Predictions of a model fitted to DFT for known or invented materials (not calculations)

Calculations on cadmium-site terbium (TbCd) in K2Cd(H2Sb2O7)2·2H2O [P-1] (growth conditions giving the lowest defect formation energy) with ML-r2SCAN with HSE06 band edges (remark: further charges may be stable) yield a formation energy with Fermi level in mid gap of 0.08 eV.
With ML-r2SCAN+rVV10 with HSE06 band edges, we obtain for tellurium-site fluorine (FTe) in AgAlTeSe [Cc] (growth conditions giving the lowest defect formation energy) (remark: further charges may be stable) a formation energy with Fermi level in mid gap of 2.19 eV.
With ML-r2SCAN with HSE06 band edges, we obtain for O vacancy in V2CuSbO6 [P21/c] (in the growth that favours it most) (remark: further charges may be stable) a formation energy with Fermi level in mid gap of 2.17 eV.
Calculations on silicon-site phosphorus (PSi) in Cu2ZnSiS4 [I-42m] (growth conditions giving the lowest defect formation energy) with ML-r2SCAN with HSE06 band edges (remark: further charges may be stable) yield a formation energy with Fermi level in mid gap of 1.75 eV.
Calculations on an interstitial hydrogen atom (H_i) in Sr4RhTaO8 [Cmmm] (growth conditions giving the lowest defect formation energy) with ML-r2SCAN with HSE06 band edges (remark: further charges may be stable) yield a formation energy with Fermi level in mid gap of 1.38 eV.
With ML-r2SCAN with HSE06 band edges, we obtain for antisite nickel on the yttrium sublattice (NiY) in YNiTeS [P21/c] (growth conditions giving the lowest defect formation energy) (remark: further charges may be stable) a formation energy with Fermi level in mid gap of 1.58 eV.
Calculations on calcium-site erbium (ErCa) in Ca5ZnO6 [C2/m] (growth conditions giving the lowest defect formation energy) with ML-r2SCAN with HSE06 band edges (remark: further charges may be stable) yield a formation energy with Fermi level in mid gap of -0.44 eV.
Calculations on hafnium-site tin (SnHf) in ordered BaHf0.5Zr0.5O3 [P63mc] (growth conditions giving the lowest defect formation energy) with ML-r2SCAN with HSE06 band edges (remark: further charges may be stable) yield a formation energy with Fermi level in mid gap of 0.25 eV.
With an ML model of the study of a defect (r2SCAN+rVV10, against HSE06's band edges), we obtain for an interstitial sodium atom (Na_i) in PbPtF6 [R-3] (remark: further charges may be stable) a defect's formation energy in mid-gap, under the growth that favours it of 0.98 eV.
Calculations on interstitial H in CaNH [Pnma] (in the growth that favours it most) with ML-r2SCAN with HSE06 band edges (remark: further charges may be stable) yield a formation energy with Fermi level in mid gap of 0.89 eV.
With ML-r2SCAN with HSE06 band edges, we obtain for an interstitial hydrogen atom (H_i) in ordered Cd0.2Zn0.8Se [I-4m2] (growth conditions giving the lowest defect formation energy) (remark: further charges may be stable) a formation energy with Fermi level in mid gap of 1.83 eV.
With ML-r2SCAN with HSE06 band edges, we obtain for an oxygen vacancy (VO) in LiLa2CuO2Te2 [P-4m2] (growth conditions giving the lowest defect formation energy) (remark: further charges may be stable) a formation energy with Fermi level in mid gap of 2.59 eV.
With ML-r2SCAN with HSE06 band edges, we obtain for tin-site bismuth (BiSn) in ordered CdSn0.5Si0.5P2 [I-4] (growth conditions giving the lowest defect formation energy) (remark: further charges may be stable) a formation energy with Fermi level in mid gap of 1.43 eV.
With ML-r2SCAN+rVV10 with HSE06 band edges, we obtain for interstitial Ti in Zr2TiS6 [C2/m] (in the growth that favours it most) (remark: further charges may be stable) a formation energy with Fermi level in mid gap of -1.53 eV.
Calculations on calcium-site lithium (LiCa) in Ca2GeO4 [Pnma] (growth conditions giving the lowest defect formation energy) with ML-r2SCAN with HSE06 band edges (remark: further charges may be stable) yield a formation energy with Fermi level in mid gap of 0.71 eV.
Calculations on a strontium self-interstitial (Sr_i) in SrSc2S4 [Cmcm] (growth conditions giving the lowest defect formation energy) with ML-r2SCAN with HSE06 band edges (remark: further charges may be stable) yield a formation energy with Fermi level in mid gap of 1.80 eV.
Calculations on Eu on In's site in GaInP2 [P-4m2] (in the growth that favours it most) with ML-r2SCAN with HSE06 band edges (remark: further charges may be stable) yield a formation energy with Fermi level in mid gap of 2.11 eV.
Calculations on a selenium self-interstitial (Se_i) in BiAlSe3 [R3m] (growth conditions giving the lowest defect formation energy) with ML-r2SCAN+rVV10 with HSE06 band edges (remark: further charges may be stable) yield a formation energy with Fermi level in mid gap of 1.37 eV.
With ML-r2SCAN with HSE06 band edges, we obtain for Sb on S's site in CuHg2InS4 [Pmn21] (in the growth that favours it most) (remark: further charges may be stable) a formation energy with Fermi level in mid gap of 1.52 eV.
With ML-r2SCAN+rVV10 with HSE06 band edges, we obtain for an interstitial hydrogen atom (H_i) in La3CuSiSe7 [P63] (growth conditions giving the lowest defect formation energy) (remark: further charges may be stable) a formation energy with Fermi level in mid gap of 1.67 eV.
With an ML model of the study of a defect (r2SCAN+rVV10, against HSE06's band edges, with one trapped carrier's self-interaction removed), we obtain for an interstitial rhodium atom (Rh_i) in CdTe [F-43m] (remark: further charges may be stable) a defect's formation energy in mid-gap, under the growth that favours it of 2.32 eV.
Calculations on strontium-site terbium (TbSr) in Sr4GeTe5 [I4] (growth conditions giving the lowest defect formation energy) with ML-r2SCAN+rVV10 with HSE06 band edges (remark: further charges may be stable) yield a formation energy with Fermi level in mid gap of 0.10 eV.
Calculations on bismuth-site tantalum (TaBi) in AgBiSe2 [R-3m] (growth conditions giving the lowest defect formation energy) with ML-r2SCAN with HSE06 band edges (remark: further charges may be stable) yield a formation energy with Fermi level in mid gap of 1.17 eV.
Calculations on an interstitial hydrogen atom (H_i) in X1-Tm2SiO5 with an ML model of the study of a defect (r2SCAN, against HSE06's band edges) (remark: further charges may be stable) yield a defect's formation energy in mid-gap, under the growth that favours it of 1.27 eV.